Properties predicted by machine learning (not simulated directly)

ML-r2SCAN, quasi-harmonic to first order gives Al₁₀La₃Ca₃ (R32) a mean linear thermal expansion coefficient at 300 K from r2SCAN of 13.0 ppm/°C.